Learned estimates of DFT results for materials that may not exist (not simulated directly)

RbPaI6 [R-3m]; ML-r2SCAN+rVV10 (remark: without LO-TO splitting); ω_max(Γ) 170 cm^-1
Sn2HfO6 [C2/c]; ML-r2SCAN (remark: without LO-TO splitting); ω_max(Γ) 806 cm^-1
Y24Cu7CrO48 [P-1]; ML-r2SCAN+U (remark: without LO-TO splitting); ω_max(Γ) 658 cm^-1
potassium hafnium fluoride [P-3m1]; ML-r2SCAN0 (remark: without LO-TO splitting); ω_max(Γ) 606 cm^-1
RaCaH4 [Cmc2_1]; ML-r2SCAN (remark: without LO-TO splitting); ω_max(Γ) 1209 cm^-1
Cs6Gd4NbSe3Br19 [Cm]; ML-r2SCAN+rVV10 (remark: without LO-TO splitting); ω_max(Γ) 272 cm^-1
K3SmP2S8 [P2_1]; ML-r2SCAN+rVV10 (remark: without LO-TO splitting); ω_max(Γ) 615 cm^-1
AgCu3O2 [I4_132]; ML-r2SCAN (remark: without LO-TO splitting); ω_max(Γ) 626 cm^-1
Sr2B2O5 [P21/c]; ML-r2SCAN (remark: without LO-TO splitting); ω_max(Γ) 1445 cm^-1
terbium monophosphide [Fm-3m]; ML-r2SCAN (remark: without LO-TO splitting); ω_max(Γ) 204 cm^-1
Y2Mg3CdS7 [Pm]; ML-r2SCAN+rVV10 (remark: without LO-TO splitting); ω_max(Γ) 377 cm^-1
Cu4URuV6O24 [P21/c]; ML-r2SCAN+U (remark: without LO-TO splitting); ω_max(Γ) 990 cm^-1
Cs2Sr2MnSn3S8 [P-1]; ML-r2SCAN+rVV10 (remark: without LO-TO splitting); ω_max(Γ) 336 cm^-1
K4Hf5O12 [P-3m1]; ML-r2SCAN (remark: without LO-TO splitting); ω_max(Γ) 837 cm^-1
HgNiAs4O12 [C2/c]; ML-r2SCAN+U (remark: without LO-TO splitting); ω_max(Γ) 899 cm^-1
K4Ca2TeSeS2 [P-1]; ML-r2SCAN+rVV10 (remark: without LO-TO splitting); ω_max(Γ) 277 cm^-1
Ba2TiO4 [P4322]; ML-r2SCAN (remark: without LO-TO splitting); ω_max(Γ) 748 cm^-1
Co3Sn2Pt3 [I4mm]; ML-r2SCAN (remark: without LO-TO splitting); ω_max(Γ) 238 cm^-1
nickel gallium oxide [P2_1/c]; ML-r2SCANh (remark: without LO-TO splitting); ω_max(Γ) 771 cm^-1
NiGe2FeO6 [C2/c]; ML-r2SCAN+U (remark: without LO-TO splitting); ω_max(Γ) 816 cm^-1
Hf2TiO5 [P1]; ML-r2SCAN+U (remark: without LO-TO splitting); ω_max(Γ) 717 cm^-1
SiMnSnO4 [Cm]; ML-r2SCAN+U (remark: without LO-TO splitting); ω_max(Γ) 979 cm^-1
PdGeF6 [P-31c]; ML-r2SCAN (remark: without LO-TO splitting); ω_max(Γ) 655 cm^-1
CsNa3Si12B4O32 [P2]; ML-r2SCANh (remark: without LO-TO splitting); ω_max(Γ) 1353 cm^-1